Machine-learning estimates, not calculations

{"formula": "Pm-3m TbMg(100) on I41/amd TiO2(112)", "xc": "ML-estimated r2SCAN+rVV10", "remark": "this method failed a lab check: work of separation", "ideal work of separation [J/m^2]": 3}
{"formula": "P63/mmc Ti(0001) on I4/mcm Hf2Si(101)", "xc": "ML-estimated r2SCAN+rVV10", "ideal work of separation [J/m^2]": 4.1}